crystal; space group; method; solar absorptance of an opaque sample [%]
Sc3PdGa2BiGe2; Amm2; ML-r2SCAN; 45.2
YbIr2P2; I4/mmm; ML-r2SCAN; 48.4
Ca2MgAl8; P4/mmm; ML-r2SCAN; 27.0
NiTiTe4; P3m1; ML-r2SCAN+rVV10; 49.5
Ta4ReGe3; I4/mcm; ML-r2SCAN; 43.0
BaAg4Al4; P42/nmc; ML-r2SCAN; 35.3
Au3Ir2; P-421m; ML-r2SCAN; 29.8
LaTh2As3Rh9C3; F-43m; ML-r2SCAN; 47.6
Zr3Co; I-4; ML-r2SCAN; 37.7
Y4Ru3; I-43m; ML-r2SCAN; 45.1
LaCu4Pd; F-43m; ML-r2SCAN; 40.7
Ti3MoSn2; Cmmm; ML-r2SCAN; 44.0
Ba5PdCu4; P4/mmm; ML-r2SCAN; 50.9
TbV6Ge6; P6/mmm; ML-r2SCAN; 45.9
Ba2GdScS4; P63/mmc; ML-r2SCAN+rVV10; 62.7
Ba2Au3In4Te; Cmmm; ML-r2SCAN; 40.9
Y5AgAu4; P4/mmm; ML-r2SCAN; 37.1
MgPd2As; Pnma; ML-r2SCAN; 48.5
Ba4RuSe2; Cmcm; ML-r2SCAN+rVV10; 67.6
MgZrAgIn; Pmmm; ML-r2SCAN; 47.1
Fe3SnPd10Pt3; P4/mmm; ML-r2SCAN; 31.7
Pd6Sn2As; P-62m; ML-r2SCAN; 40.5
TaNi2Zn; P4/mmm; ML-r2SCAN; 37.3
Ba2Ag2SnP2Au; P1; ML-r2SCAN+rVV10; 60.0
NiCo4O; P6/mmm; ML-r2SCAN; 37.2
SrIn6Bi2; P4/mmm; ML-r2SCAN+rVV10; 24.3
EuTiCr3As5; Pmmn; ML-r2SCAN; 53.6
Ta6ZnRu; I4/mmm; ML-r2SCAN; 37.9
Sc2MgRh; P4/mmm; ML-r2SCAN; 42.2
Ba12SrZn3P2Pt3; P-3m1; ML-r2SCAN; 57.8
Zn3Ag2PtAu6; R3m; ML-r2SCAN; 22.9
Ba8Sr16Ir3Au6; P1; ML-r2SCAN+rVV10; 45.0